A fitted model's guesses for materials that may not exist (not calculations):

monoclinic Ca9Y8Co5 (Cm, monoclinic)
functional: ML-r2SCAN meta-GGA
absorptive part of the interband relative permittivity at 1 eV: 32

orthorhombic Fe14AgAs (Cmmm, orthorhombic)
functional: ML-r2SCAN meta-GGA
B/G: 2.8

V3Zn2 (I4/mmm)
functional: ML-r2SCAN meta-GGA
volume scaling exponent of the magnetic moment: 4.9

tetragonal CuAlTe2(110) covered by tetragonal BaS3(101), lattice match 2
functional: ML-r²SCAN+rVV10
interface dipole Δ: -1.2 eV

tetragonal ordered In0.75Al0.25Sn (P4/mmm, tetragonal)
functional: ML-r2SCAN meta-GGA
P-wave velocity VP: 2.9 km/s

trigonal BaAgIrF6 (P312, trigonal)
functional: ML-HSE06 hybrid DFT
reflectivity below the band gap: 0.047

trigonal Na2PdC2 (P-3m1, trigonal)
functional: ML-r2SCAN meta-GGA
hole DOS effective mass: 5 m_0

triclinic BaAl2(P2O7)2 (P-1, triclinic), O-site F
functional: ML-HSE06 hybrid DFT
remark: further charges may be stable
donor ionization energy (+/0): 3.1 eV

hexagonal La9Al2Cd3GaS21 (P63, hexagonal)
functional: ML-r2SCAN meta-GGA
mass per unit volume: 4.6 g/cm3

orthorhombic Na2Ti3Al14InCu12 (Immm, orthorhombic)
functional: ML-r2SCAN meta-GGA
modulus of elasticity: 140 GPa

monoclinic Rb2Sb4S7 (P21/c, monoclinic)
functional: ML-r²SCAN+rVV10
modulus of elasticity: 30 GPa

hexagonal Pr2In3Ga7Cu2B3 (P-6m2, hexagonal)
functional: ML-r2SCAN meta-GGA
remark: 4f moments left out
total magnetic moment per atom: 0.00 μ_B/atom

orthorhombic La3Ni4Si4 (Immm, orthorhombic)
functional: ML-r2SCAN meta-GGA
ε′(633 nm): 0

hexagonal KZnBe3F9 (P-6c2, hexagonal), F vacancy defect
functional: ML-HSE06 hybrid DFT
remark: further charges may be stable
(0/−) acceptor level below the conduction band: 1.8 eV

cubic Zn2GeGa (Fm-3m, cubic)
functional: ML-r2SCAN meta-GGA
absorptive part of the interband relative permittivity at 0.75 eV: 43

Cs3AcBi2Se6 (C2)
functional: ML-r²SCAN + SOC
spin-splitting parameter α of the valence band: 0.233 eV Å

tetragonal ScPt2ZrCu2Au2 (P-4m2, tetragonal)
functional: ML-r2SCAN meta-GGA
energy of the lowest plasmon mode: 12 eV

triclinic InSnGe3PtAu4 (P1, triclinic)
functional: ML-r2SCAN meta-GGA
solar absorptance αs (opaque): 30 %

tetragonal Sr2MgPd3As4 (P-4m2, tetragonal)
functional: ML-r2SCAN meta-GGA
ħω_p,min: 2.2 eV

trigonal BaAg4Al (P-3m1, trigonal)
functional: ML-r2SCAN meta-GGA
700–1350 nm absorption cross section per volume of a sphere in water in the small-particle limit: 4.2 μm²/μm³

monoclinic KRbMnCuO4 (P2/m, monoclinic)
functional: ML-r²SCAN+U shifted to the HSE06 gap
estimated optical absorption onset relative to Eg: 0.13 eV

Fe2TiW3(SO4)6 (P1)
functional: ML-r²SCAN+U shifted to the HSE06 gap
refractive-index anisotropy at 589 nm: 0.13

rhombohedral In7AsP6 (R3, rhombohedral)
functional: ML-r²SCAN+rVV10 and r²SCAN
effective mass of the hole polaron: 0.5 m_0

BeTiCl4 (Cmcm)
functional: ML-r²SCAN+U
V/N: 23 Å³/atom

monoclinic BiScO3(010)/monoclinic Cu2SiS3(010) interface
functional: ML-r²SCAN+rVV10 with HSE06 band edges
conduction band step from Cu2SiS3 to BiScO3: -1.0 eV

monoclinic Bi3AsTe6 (Pm, monoclinic)
functional: ML-r²SCAN shifted to the HSE06 gap
static electronic birefringence: 0.7

monoclinic BaMgCa2Se4 (P2/m, monoclinic), T/K = 300
functional: ML-r²SCAN+rVV10
Wigner coherence term as a percentage of total κL: 14

tetragonal Y2Sc2Ge2C (I4/mmm, tetragonal)
functional: ML-r2SCAN meta-GGA
CIELAB lightness L*: 74

monoclinic AgPd7Sr2Sb2 (C2/m, monoclinic)
functional: ML-r2SCAN meta-GGA
reflectivity (650 nm): 55 %

tetragonal AgZrIr2 (P4/mmm, tetragonal)
functional: ML-r2SCAN meta-GGA
reflectivity (650 nm): 54 %

orthorhombic Sc2Pt3Si2 (Pbam, orthorhombic)
functional: ML-r2SCAN meta-GGA
imaginary permittivity ε″ at 633 nm: 23

monoclinic DySO4Cl (C2/m, monoclinic), (1 0 0) facet
functional: ML-r2SCAN meta-GGA
occupied surface-state energy relative to the VBM: 0.27 eV